1. Ca3(AsO4)2 (space group R-3m), (0001) surface plane, from the bulk band edges: ML-DFT-HSE06 ionization energy 5.95 eV